ML-r²SCAN with HSE06's shift gives Se₅₂Si₂₆Te₁₅Ge₇ glass (remark: a learned potential made the glass; this method failed a lab check) an estimated E_Tauc of 1.65 eV. an ML model of a dielectric-dependent hybrid + spin-orbit coupling gives a BaSnO₃/SrHf₀.₅Sn₀.₅O₃ heterostructure on KTaO₃(001) (remark: this method failed a lab check) a conduction band offset (SrHf₀.₅Sn₀.₅O₃ relative to BaSnO₃) of 3.25 eV.